Estimates for ideal, clean interfaces

ML-estimated r2SCAN+rVV10 run on film of rhombohedral CdCl₂(0001) on NaCl-type TmN(100) finished: work of separation per unit area = 0.4 J/m^2
ML-estimated r2SCAN+rVV10 run on film of inverse perovskite Ti₃InN(111) on B2 HoHg(111) finished: work of separation per unit area = 2.73 J/m^2
ML-estimated r2SCAN+rVV10 run on film of hexagonal MoC(112̄0) on hexagonal NbN(101̄0) finished: work of separation per unit area = 3 J/m^2
ML-estimated r2SCAN+rVV10 run on Al(001) bonded to KBr(001) (remark: this method failed a lab check: a work of adhesion's change between two substrates) finished: interface separation energy = 0.27 J/m^2
ML-estimated r2SCAN+rVV10 run on P4/nmm HfSiS(001) on Fd-3m YPt2(110) finished: work of separation per unit area = 1.23 J/m^2
ML-estimated r2SCAN+rVV10 run on film of trigonal Ag₂F(011̄1) on chalcopyrite CuInTe₂(110) (remark: this method failed a lab check: work of separation) finished: work of separation per unit area = 0.94 J/m^2
ML-estimated r2SCAN+rVV10 run on film of orthorhombic Ni₃B(001) on calcium ferrite-type SrIn₂O₄(101) (remark: this method failed a lab check: work of separation) finished: work of separation per unit area = 1.77 J/m^2
ML-estimated r2SCAN+rVV10 run on P6/mmm TiB2(10-11) on Pm-3m HoRh(110) finished: work of separation per unit area = 3.32 J/m^2